ML estimates for real and hypothetical materials (not calculations)

Calculations on a BaCo₂As₂(310) slab (Cmc2₁) with ML-RPBE yield an adsorption energy of H by RPBE of -0.2 eV.
With ML-RPBE, we obtain for a MgCdIn₂(100) slab (P4/mmm) an adsorption energy of O by RPBE of -0.5 eV.